Surrogate-model predictions for real and hypothetical materials (not simulated directly):

Crystal & Symmetry & Case & Theory & Remark & Result \\
\hline
V$_{3}$Ge/3C-SiC(100) stack & - & - & ML-r²SCAN with HSE06 band edges & this method failed a lab check & electron barrier 0.33 eV \\
CuSiO$_{2}$ (01-12) surface & R-3m & - & ML-RPBE & - & adsorption energy of N by RPBE 2.32 eV \\
Mg$_{3}$BeSe$_{4}$ & P-43m & Be$_{\mathrm{Mg}}$ defect, defect formation energy minimized over growth conditions & ML-r²SCAN with HSE06 band edges & further charges may be stable & formation energy with Fermi level in mid gap 0.13 eV \\
orthorhombic Mo$_{2}$C(010) deposited on cubic NaCl(100) & - & - & ML-r²SCAN+rVV10 with HSE06 band edges & this method failed a lab check & electron barrier 1.67 eV \\